Estimates for ideal, clean interfaces

Ti-terminated Ti2SnC(0001) covered by Ce(001); ML-predicted r2SCAN+rVV10 (remark: this method has passed no lab check, and failed one on pairs that react); ideal work of separation (W_sep) 2.84 J/m2